Machine-learning estimates, not calculations

| compound | space group | case | functional | remark | result |
|---|---|---|---|---|---|
| monoclinic HfO2 | P21/c | complex of the Cr_i defect and F on the O sublattice at nearest-neighbour separation | ML-HSE06 | shallow levels aren't counted | +2/+1 thermodynamic level (from VBM) 3.45 eV |
| α-Al2O3 | - | magnesium atom occupying an aluminum site beside an Ag_Al substitution | ML-predicted HSE06 | shallow levels aren't counted | -2/-3 charge-state transition energy above the VBM 2.91 eV |